Surrogate-model predictions for known or invented materials (not calculations)

crystal  space group  case  functional  remark  result
GaN/In0.1875Al0.1875Ga0.625N on AlN(10−10)  -  -  ML-HSE06 + SOC  this method failed a lab check  electron barrier from the first layer into the second -0.3 eV
tetragonal Pm12CdAg2Se9  I4/mmm  -  ML-DFT (PBEsol)  4f levels left out  predicted band gap 0.0 eV
amorphous germanium titanium aluminum oxide (Ge0.5Ti0.43Al0.07O1.965)  -  -  ML-r²SCAN+rVV10  a learned potential made the glass  density 3.8 g/cm³
monoclinic KAgVBr6  C2  -  ML-r²SCAN+U+rVV10  -  predicted band gap 0.4 eV
trigonal SrNa2SnS4  P3_221  (10-10) surface  ML-r²SCAN+rVV10  -  surface energy 0.5 J/m2
CoIr/HfO2 gate stack, with 2 O/nm² at the interface  -  -  ML-r2SCAN meta-GGA  a learned potential made the glass  unrelaxed work of separation 2.2 J/m²
La3GeN  Pm-3m  (221) surface  ML-r2SCAN meta-GGA  -  surface energy 0.9 J/m2
amorphous silicon boron aluminum oxide (Si0.6B0.33Al0.07O1.8)  -  -  ML-r2SCAN meta-GGA  a learned potential made the glass  static dielectric constant 3.8
Rh4Fe3Cu4In4  P3  -  ML-r2SCAN meta-GGA  -  formation energy -0.1 eV/atom
amorphous Se-Sb-Te (38 at.% Sb and 13 at.% Te, balance Se)  -  -  ML-r2SCAN meta-GGA  a learned potential made the glass  static dielectric constant 33
orthorhombic GeS  Cmce  (001) surface, from the bulk band edges  ML-HSE06 hybrid DFT  -  ionization energy 5.3 eV
β-Al1.25In0.25Ga0.5O3/β-(Al0.125Ga0.875)2O3 on a (001) β-Ga2O3 substrate  -  -  an ML model of a dielectric-dependent hybrid + SOC  this method failed a lab check  hole barrier from the first layer into the second -0.2 eV
amorphous SiO2/HfO2 with an oxide layer of 50% Lu and 50% Hg  -  -  ML-r2SCAN meta-GGA  a learned potential made the glass; this method failed a lab check; the HfO2 is largely crystalline  threshold shift -0.60 V
amorphous (Ga0.52Y0.48)2O3  -  -  ML-r2SCAN meta-GGA  a learned potential made the glass  static dielectric constant 15
monoclinic Nd2Sn2O7  C2/m  point defect O(i)  ML-r²SCAN with HSE06 band edges  further charges may be stable; 4f levels left out  transition level above valence band (+1/0) 1.2 eV
R-3m Sb(0001) on F-43m BeSe(100)  -  -  ML-r²SCAN+rVV10 with HSE06 band edges  this method failed a lab check  electron barrier 2.3 eV